# Approximate values from a learned model for known or invented materials (not first-principles results)

compound; method; remark; predicted Tauc gap [eV]
amorphous Si0.62P0.18B0.12Ge0.08O2.03; ML-r²SCAN with HSE06's shift; "a learned potential made the glass; this method failed a lab check"; 6.52
amorphous Si0.53Ge0.43La0.04O1.98; ML-r²SCAN with HSE06's shift; "a learned potential made the glass; this method failed a lab check"; 5.67
amorphous silicon barium niobium boron oxynitride (Ba/(Si+Ba+Nb+B) = 0.25, Nb/(Si+Ba+Nb+B) = 0.18, B/(Si+Ba+Nb+B) = 0.05, N/(N+O) = 0.74); ML-r²SCAN with HSE06's shift; "a learned potential made the glass; this method failed a lab check"; 3.12
amorphous Si0.73Sr0.27O1.73; ML-r²SCAN with HSE06's shift; "a learned potential made the glass; this method failed a lab check"; 6.39